{"compound": "GdPdSi3", "space_group": "I4mm, #107", "method": "ML-r²SCAN", "lateral contraction ratio ν": 0.309}